Estimates for ideal, clean interfaces

Within ML-estimated r²SCAN+rVV10, Sr3SnO (100) on top of BaSnF6 (10-10) (remark: this method failed a lab check: work of separation) is found to have a work of separation of 2.1 J/m².
Within ML-estimated r²SCAN+rVV10, P63/mmc Ta2GaC(0001) on P63/mmc Tc(0001) is found to have a work of separation of 5.6 J/m².
Within ML-estimated r²SCAN+rVV10, P6/mmm NdGa2(0001) on Fm-3m Rh(110) is found to have a work of separation of 4.5 J/m².
YCo5 (10-10) on top of GeAsSe (001) was studied in ML-estimated r²SCAN+rVV10 (remark: this method failed a lab check: work of separation), where its work of separation equals 1.7 J/m².
P63/mmc Cr2AlC(0001) on Pnma CaSnO3(100) was studied in ML-estimated r²SCAN+rVV10 (remark: this method failed a lab check: work of separation), where its work of separation equals 3.1 J/m².
Within ML-estimated r²SCAN+rVV10, Nb2GaC (10-10) on top of Mo5Si3 (110) is found to have a work of separation of 2.9 J/m².
the HfSiO4 (100)/Ca (001) interface was studied in ML-estimated r²SCAN+rVV10 (remark: this method failed a lab check: a work of adhesion's change between two substrates), where its work of separation equals 1.3 J/m².
Within ML-estimated r²SCAN+rVV10, BaPd (010) on top of ZrMo2 (110) is found to have a work of separation of 1.9 J/m².
Be (10-10) on top of Nb3Pt (110) was studied in ML-estimated r²SCAN+rVV10, where its work of separation equals 4.8 J/m².
Im-3m Na(110) on Pnma Ru2Si(010) was studied in ML-estimated r²SCAN+rVV10, where its work of separation equals 1.5 J/m².
ThP (100) on top of K2SiF6 (111) was studied in ML-estimated r²SCAN+rVV10 (remark: this method failed a lab check: work of separation), where its work of separation equals 0.3 J/m².
Within ML-estimated r²SCAN+rVV10, P213 CoSi(110) on Fm-3m NdSe(100) is found to have a work of separation of 2 J/m².
YB6 (110) on top of LaRhO3 (100) was studied in ML-estimated r²SCAN+rVV10 (remark: this method failed a lab check: work of separation), where its work of separation equals 3.9 J/m².
Within ML-estimated r²SCAN+rVV10, bcc W (100) on top of AuSn4 (110) is found to have a work of separation of 3.5 J/m².
TiSi (110) on top of K2Se3 (110) was studied in ML-estimated r²SCAN+rVV10 (remark: this method failed a lab check: work of separation), where its work of separation equals 1.5 J/m².
V3B4 (112) on top of Nb (111) was studied in ML-estimated r²SCAN+rVV10, where its work of separation equals 4.5 J/m².
hexagonal Co (0001) on top of MgSe2 (100) was studied in ML-estimated r²SCAN+rVV10 (remark: this method failed a lab check: work of separation), where its work of separation equals 1.6 J/m².
ThSe (100) on top of Ir2P (110) was studied in ML-estimated r²SCAN+rVV10, where its work of separation equals 2.8 J/m².
Tl(0001) on TiAl-ended Ti3AlN(001) (antiperovskite structure) was studied in ML-estimated r²SCAN+rVV10 (remark: this method has passed no lab check, and failed one on pairs that react), where its work of separation equals 1.6 J/m².
TiSi2 (001) [Cmcm] on top of fcc Co (100) was studied in ML-estimated r²SCAN+rVV10, where its work of separation equals 4.2 J/m².
Within ML-estimated r²SCAN+rVV10, ErSb (100) on top of WN (10-10) is found to have a work of separation of 1.2 J/m².
Within ML-estimated r²SCAN+rVV10, AlB2-type YSi2 (10-11) on top of Cs2GeF6 (111) (remark: this method failed a lab check: work of separation) is found to have a work of separation of 0.3 J/m².
Within ML-estimated r²SCAN+rVV10, TiAl (001) on top of MnS (100) (remark: this method failed a lab check: work of separation) is found to have a work of separation of 2.7 J/m².
Within ML-estimated r²SCAN+rVV10, ZrPtGe (001) on top of Ti2O (0001) is found to have a work of separation of 4.5 J/m².